Estimates, from a fitted model

Columns: ML-estimated index n; ML-estimated volume per atom [Å³ per atom]; ML-estimated formation energy [eV per atom]
CrH4(NO)2: 1.8 9.49 -0.74
Ca₂Tl₂S₃O₁₂: 1.7 14.83 -2.02
Te₀.₃₆Se₀.₆₄ [P1, triclinic]: 4.0 28.5 -0.03
NH₄PtBr₃: 2.1 16.64 -0.46
tungsten(IV) oxydichloride: 2.3 19.90 -1.38
YAgS2: 2.5 22.6 -1.57
K₃TlFeCl₆: 1.7 28.3 -1.74
LiInTe₂O₆: 2.0 14.17 -1.52
Sr₅CaInAgSe₈: 2.4 27.5 -1.79
SmAs2P3O14: 1.7 12.80 -2.36
AgAl(HfO3)2 [C2/c]: 2.0 12.04 -3.11
Sr₂TaS₃N: 2.7 21.7 -1.81
Sc₀.₉₆Zr₀.₀₄F₃.₁: 1.4 16.24 -4.24
BaZr₀.₇₄Bi₀.₀₀₀₁O₃.₂₅₉₉ [Pm3̄m, cubic]: 2.0 14.57 -3.13
Tl₂Sm₂(SeO₄)₃: 1.9 16.06 -1.78
Li₃MgC₂O₆F: 1.5 9.78 -2.33
Sc₂Mn₀.₉₈Mg₀.₀₂Se₄: 2.8 24.4 -1.61
CaBr₂O₆: 1.7 15.42 -0.78
Na₃MnAsCO₇ [P2₁/m, monoclinic]: 1.6 12.50 -1.94
Tl2Co0.94Mg0.06S2O14H12: 1.6 11.02 -1.17
LiAl(SiS₃)₂: 2.2 20.6 -1.10
BaSr(CO₃)₂: 1.6 13.92 -2.53
ZnH₄(ClO)₂: 1.6 13.41 -1.19
Rb2CuH4Br4O2: 1.7 20.3 -1.20
Rb₆Hg₅CsI₁₂Br₅: 2.0 41.9 -1.08
LiMg₆Cd₃GaSe₁₁: 2.2 25.9 -1.15
Cs₄Sr₃Si₂N₆: 2.2 21.3 -0.84
KNaF2: 1.3 15.63 -2.96
Yb₀.₉La₀.₁VO₄: 2.0 13.19 -3.15
F₄BrN: 1.6 16.56 -0.50
K₃FeC₆As₆: 2.4 23.9 0.25
N₂H₈GeCl₆ [P3̄m1, trigonal]: 1.6 14.66 -0.75